Values estimated by a neural network (not first-principles results)

ML-r2SCAN run on Al1 Ge3 W2 (space group P4mm) finished: 11 component of the elastic stiffness tensor in Voigt notation = 339 GPa
ML-r2SCAN+U run on Ba1 Ni6 O15 Zn4 (space group Im-3m) finished: 11 component of the elastic stiffness tensor in Voigt notation = 247 GPa
ML-r2SCAN run on As4 Ba5 In1 (space group R-3m) finished: 11 component of the elastic stiffness tensor in Voigt notation = 54 GPa
ML-r2SCAN run on Mg7 Sn5 (space group C2/m) finished: 11 component of the elastic stiffness tensor in Voigt notation = 68 GPa
ML-r2SCAN run on AlVZn4 (space group C2/m) finished: 11 component of the elastic stiffness tensor in Voigt notation = 184 GPa
ML-r2SCAN run on Au1 Mg2 Pd1 (space group Pmn2₁) finished: 11 component of the elastic stiffness tensor in Voigt notation = 139 GPa
ML-r2SCAN run on Sm3ZnSi3W2 (space group P-62m) finished: 11 component of the elastic stiffness tensor in Voigt notation = 191 GPa
ML-r2SCAN run on Ge2 Mn5 Rh1 (space group P-4m2) finished: 11 component of the elastic stiffness tensor in Voigt notation = 187 GPa
ML-r2SCAN run on Ge2 Ir9 Sb1 (space group P4/mmm) finished: 11 component of the elastic stiffness tensor in Voigt notation = 473 GPa
ML-r2SCAN run on Cs2 Dy6 Na3 O12 Rb1 (space group P-1) finished: 11 component of the elastic stiffness tensor in Voigt notation = 163 GPa
ML-r2SCAN run on Au1 Ga1 Nb1 Rh1 (space group Pmmm) finished: 11 component of the elastic stiffness tensor in Voigt notation = 240 GPa
ML-r2SCAN run on Ba1 F1 Se2 Tl1 (space group P-1) finished: 11 component of the elastic stiffness tensor in Voigt notation = 54 GPa
ML-r2SCAN run on Co1 Os2 Y2 (space group Immm) finished: 11 component of the elastic stiffness tensor in Voigt notation = 216 GPa
ML-r2SCAN run on Cu1 Pt2 Zn1 (space group I4/mmm) finished: 11 component of the elastic stiffness tensor in Voigt notation = 272 GPa
ML-r2SCAN run on Ge5 Sc3 Ta30 Tm2 (space group Pmmn) finished: 11 component of the elastic stiffness tensor in Voigt notation = 263 GPa
ML-r2SCAN run on Cu1 Se3 Sm1 Sr1 (space group Pnma) finished: 11 component of the elastic stiffness tensor in Voigt notation = 93 GPa